Estimates, from a fitted model

For each compound: ML-estimated characteristic Debye temperature [kelvin]; ML-estimated formation enthalpy [eV/atom]; ML-estimated bulk modulus K [GPa]; ML-estimated highest Γ-point phonon frequency [cm⁻¹]
Al4 Co1 Ge2 Sm2 is 370 -0.68 90 360
Mo$_{0.97}$Ba$_{0.03}$B$_2$ is 765 -0.42 290 890
B$_{0.6}$Al$_{0.4}$H$_5$C$_6$O$_2$F$_2$ is 299 -0.79 14 3500
Hf(CrO4)2 is 348 -2.20 60 1000
SrCu$_2$As$_{1.33}$Sb$_{0.67}$ is 237 -0.57 65 200
LaPb$_{0.28}$Ba$_{0.72}$NiO$_4$ is 346 -2.55 120 690
Hf1 Mo1 Sc1 W4 is 320 -0.07 220 320
As2 Ca1 Cu2 is 281 -0.58 74 220
MgSi5 is 537 -0.01 80 480
Cu6 Ga21 Mg13 is 332 -0.21 67 280
Zr$_{4.6}$Ru$_{0.4}$Ge$_3$ is 360 -0.90 130 300
Mo1 Ni2 Tb2 is 228 -0.25 100 240
Ca$_2$Fe$_{0.98}$Ga$_{0.02}$AlPO$_3$ is 487 -2.55 110 670
C2 Ge1 Hf3 is 445 -1.00 200 630
Mg$_{1.97}$Li$_{0.03}$Si$_{0.82}$Sn$_{0.18}$ is 516 -0.23 52 290
ordered Ge$_{0.5}$Si$_{0.5}$HgP$_2$ is 301 -0.12 90 480
Cu8 Nd6 Sn8 Ti3 is 288 -0.57 80 220
C2 Mn1 Ni1 is 547 0.08 170 1000
Pd$_{0.78}$Ir$_{0.22}$ is 300 0.08 210 210
RbMgH$_3$ (rubidium magnesium hydride) is 416 -0.35 32 1100
Ba$_{0.0292}$Fe$_{2.8908}$Ge$_{1.02}$Te$_2$ is 215 -0.17 43 290
Gd$_{0.85}$Ce$_{0.15}$ is 164 -0.07 34 130
CaCo$_{1.86}$Nb$_{0.4}$As$_{1.6}$ is 303 -0.67 90 310
Sn$_{0.99}$Pb$_{0.01}$ is 198 -0.04 51 140